The following values are all machine-learning estimates of the named functional's results, rather than calculations or measurements. Some random noise has been added.

System: Sb occupying one Ge site at an interface site in the LaSi (FeB type)/Ge(110) stack (remark: an idealized interface); functional: ML-estimated r2SCAN; best-site segregation energy (interface minus semiconductor interior): about -1.5 eV.
With ML-estimated r2SCAN, the relaxed work of separation for a film of Ni(111) on Hf-ended SrHfO3(101) (orthorhombic perovskite structure) with Cl impurities at 4.5e14 cm⁻² at the interface (remark: not checked against measurements) is about 0.2 J/m².
For the nearest-neighbour pair of Cu on the Ge sublattice and a single Zn interstitial in SiGe, ordered as zinc blende (the real alloy is random), we find the ML-estimated HSE06 binding energy (cost of moving the two defects far apart, all species neutral) to be 1.85 eV.
The ML-estimated r2SCAN+rVV10 value of the separation energy per unit area (after relaxation, impurity kept on the side that minimizes the energy) for the interface between Nb(110) and delafossite-type PtCoO2(01-12) containing a sheet density of 2.9e14 B atoms per cm² (remark: this method has passed no lab check, and failed one on pairs that react) is 3.76 J/m².
Within the ML-estimated HSE06 approximation, the neutral complex binding energy for an extra O atom between lattice sites with a single Pd interstitial as its nearest neighbour in zinc-blende CdTe takes the value about 0.7 eV.
For a system consisting of quartz-type GeO2 with an interstitial Fe atom sitting right next to the Ge vacancy, the ML-estimated HSE06 pair binding energy (energy of the isolated neutral defects minus that of the neutral pair) is about 10.0 eV.
The pair binding energy (energy of the isolated neutral defects minus that of the neutral pair) that ML-estimated HSE06 assigns to ZnS containing Ru occupying one Zn site and interstitial W as nearest neighbours is about 3.0 eV.
ML-estimated r2SCAN | an extra O atom between lattice sites at the plane of contact between Nb3Ge (A15) and Si(111) (remark: an idealized interface) | dopant segregation energy (positive if the dopant prefers the semiconductor interior to every interface site) | -0.60 eV
The ML-estimated HSE06 neutral complex binding energy for a pair of adjacent defects in 4H-SiC comprising Mn at an interstitial site and a single Mo interstitial is about 1.83 eV.
Method: ML-estimated HSE06; property: cumulative binding energy; structure: a vacancy with three S and one Be on neighbouring lattice sites in silicon (remark: all defects neutral); value: about 10.2 eV.
The short answer is that the ML-estimated HSE06 attachment energy (one extra neutral interstitial joining a neutral cluster, positive if bound) for an extra Ag atom between lattice sites bound to a vacancy whose nearest neighbours include four Be in Si is 2.77 eV.
For reference, the ML-estimated HSE06 pair binding strength (energy by which the neutral pair lies below its separate neutral constituents) for an adsorbed vanadium atom immediately neighbouring the N adatom in monolayer WSe2 is about 3.22 eV.
Next is the 1NN complex of the Zn_Si substitutional defect with the Ni-on-Si substitution in SiGe, ordered as zinc blende (the real alloy is random) (remark: all defects neutral), where ML-estimated HSE06 puts the binding energy at 0.8 eV.
In this work, the interfacial segregation energy (energy at the preferred interface site, taking the semiconductor interior as zero) for an extra Mo atom between lattice sites sitting between the IrO2 film and the Si(110) surface (remark: an idealized interface) at the ML-estimated r2SCAN level is about -0.9 eV.
ML-estimated r2SCAN puts the segregation energy (final minus initial energy as the dopant leaves the semiconductor interior for the best interface site) for the F_i defect at the junction of Sr (fcc) and SiGe(001) (remark: an idealized interface) at -3.93 eV.
The ML-estimated HSE06 prediction for the complex binding energy (sum of the two neutral formation energies minus that of the neutral pair) of vanadium occupying one Cd site and the Ni_i defect side by side in zinc-blende CdTe is 1.1 eV.
